Machine-learning estimates, not calculations

Formula  Theory  Remark  Result
film of LaSe (100) [Fm-3m] on RhSi (100) [P2_13]  ML-r²SCAN+rVV10  -  separation work 1.99 J m-2
film of FeAl3Si2 (110) [Pbcn] on CaGa4O7 (100) [C2/c]  ML-r²SCAN+rVV10  this method failed a lab check: work of separation  separation work 2.01 J m-2
film of LaNi2 (100) [Fd-3m] on TmMg (100) [Pm-3m]  ML-r²SCAN+rVV10  -  separation work 2.81 J m-2
film of Mg (10-10) [P6_3/mmc] on TiGa3 (001) [I4/mmm]  ML-r²SCAN+rVV10  -  separation work 2.03 J m-2
film of Cu (111) [Fm-3m] on Ti3SiC2 (0001) [P6_3/mmc]  ML-r²SCAN+rVV10  -  separation work 4.22 J m-2
film of In (110) [I4/mmm] on ZrPtGe (001) [Pnma]  ML-r²SCAN+rVV10  -  separation work 2.28 J m-2
Fm-3m ZrN(100) on Fm-3m MgSe(100)  ML-r²SCAN+rVV10  this method failed a lab check: work of separation  separation work 0.82 J m-2
Be (0001)/zircon-structured ZrSiO4 (101) interface  ML-r²SCAN+rVV10  this method failed a lab check: a work of adhesion's change between two substrates  ideal work of separation (W_sep) 1.19 J m-2
film of Nb4O5 (101) [P4_2/nmc] on W (110) [Im-3m]  ML-r²SCAN+rVV10  -  separation work 3.15 J m-2
film of SrPd5 (10-10) [P6/mmm] on Hf (0001) [P6_3/mmc]  ML-r²SCAN+rVV10  -  separation work 4.98 J m-2
P-31m CaSb2O6(10-12) on Immm Rb2PtS2(001)  ML-r²SCAN+rVV10  -  separation work 0.75 J m-2
film of Ba2Nb5O9 (001) [P4/mmm] on BaZnOS (010) [Cmcm]  ML-r²SCAN+rVV10  this method failed a lab check: work of separation  separation work 0.67 J m-2
film of Cu3Ge (001) [Pmmn] on Ta2GaC (0001) [P6_3/mmc]  ML-r²SCAN+rVV10  -  separation work 4.11 J m-2
film of HoTl (100) [Pm-3m] on CaMoO4 (001) [I4_1/a]  ML-r²SCAN+rVV10  this method failed a lab check: work of separation  separation work 2.86 J m-2
film of IrGe4 (10-10) [P3_121] on CaCd2P2 (10-11) [P-3m1]  ML-r²SCAN+rVV10  this method failed a lab check: work of separation  separation work 1.21 J m-2
film of ScAlN2 (100) [Pmc2_1] [wurtzite (11-20)] on Ba5Nb4O15 (0001) [P-3m1]  ML-r²SCAN+rVV10  -  separation work 1.15 J m-2